Surrogate-model predictions for materials that may not exist:

ML-r²SCAN run on a-La0.38Ta0.38Sr0.24Ox (remark: a learned potential made the glass) finished: total dielectric constant (electronic + ionic) = 18.6
ML-r2SCAN+rVV10 with HSE06 band edges run on WSe2 (0001) (P63/mmc) with a Ba2ZrO4 (001) (I4/mmm) overlayer finished: Ev(film) - Ev(substrate) = -0.18 eV
ML-r²SCAN run on CaYV2O6 (Pmn21) finished: shear elastic modulus = 95 GPa
ML-r²SCAN run on Ba3In2N4 (Pnna), (111) surface finished: ionization potential (IP) = 2.37 eV